Estimates, from a fitted model

# ML-estimated direct energy gap [eV]; ML-estimated band gap [eV]; ML-estimated heat of formation [eV/atom]; ML-estimated thermal conductivity [W/m·K]; ML-estimated Debye temperature Θ_D [kelvin]
In2Li2S3O, 3.42, 3.27, -1.3, 4.04, 300
BiSeCl, 1.74, 1.52, -0.67, 0.98, 150
La3ScSe6, 1.39, 1.14, -2.2, 0.97, 240
KSO2N, 5.03, 4.59, -1.1, 1.62, 250
Eu2Fe3S5, 0.97, 0.63, -1.3, 2.09, 270
HoGaO3, 5.91, 5.09, -3.1, 6.7, 500
Sr0.91Cu0.09O, 2.71, 2.85, -2.9, 2.71, 410
Nd2HoScW4O14, 1.74, 1.09, -2.9, 2.57, 410
BaCuSe3Tm, 2.18, 1.99, -1.8, 1.19, 220
Sm0.26Bi1.74S3, 1.42, 0.96, -0.57, 0.61, 210
MgCLi2 (Pna2_1, orthorhombic), 2.20, 1.78, -0.06, 8.8, 690
Mg(BC)2, 2.80, 2.11, -0.19, 33.5, 920
Li6ZnS4, 4.45, 4.12, -1.4, 4.26, 480
Ga3SbP, 0.83, 0.64, -0.29, 4.01, 280
Ag4CdS7Si2, 2.91, 2.58, -0.54, 0.315, 220
AgInV2Se6, 0.65, 0.50, -0.60, 0.81, 190
Al0.2In1.8GeTe, 0.73, 0.58, -0.23, 1.29, 200
ZnNbSe2S, 1.04, 1.07, -0.9, 1.74, 230
BrCl2Hg3NaSe2, 2.76, 2.52, -0.78, 0.387, 130
SrDyAgSe3, 2.40, 2.14, -1.7, 1.03, 220
La1.6Bi0.4S3, 1.93, 1.66, -2.0, 0.84, 270
BaPtO3 (barium platinate), 2.84, 1.90, -1.8, 4.04, 260
ordered B2In2.5Ga0.5P5, 1.86, 1.61, -0.20, 6.9, 400
Sn0.9Zr0.1O2, 3.91, 4.08, -2.2, 32.3, 550
Nb2Ni2O7, 2.98, 2.57, -2.3, 3.09, 500
Ni(SiSb)3, 0.75, 0.51, -0.10, 7.5, 310
BaYCuS3, 2.51, 2.41, -2.0, 1.41, 290
ZrHfO6, 5.05, 4.70, -2.9, 4.64, 460
K2AgBiI2Br4 (Fm-3m, cubic), 2.52, 2.15, -1.1, 0.317, 130
K2AgAs0.2N0.8, 1.86, 1.34, -0.16, 1.37, 200
SnO0.15Te0.85, 0.16, 0.34, -0.40, 1.13, 190
Ni2Os2O7, 0.48, 0.29, -1.2, 9.1, 470